formula & functional & remark & mass density [g/cm3] \\
\hline
a-ZnO-WO$_{3}$-SiO$_{2}$-Ga$_{2}$O$_{3}$ (molar ratio 38:28.3:25:8.7) & ML-r2SCAN+rVV10 & a learned potential made the glass & 4.89 \\
Co$_{46}$Fe$_{42}$Y$_{12}$ metallic glass & ML-r²SCAN & a learned potential made the glass & 7.46 \\